Estimated by a model fitted to DFT

| compound | theory | remark | work of separation [J/m²] |
|---|---|---|---|
| Zr5Al3C(0001)/GaAs(111)A interface | ML-estimated r2SCAN+rVV10 | this method failed a lab check: work of separation | 2.87 |
| TaN(10-10) (P-62m)/CoGa(111) interface | ML-estimated r2SCAN+rVV10 | - | 4.13 |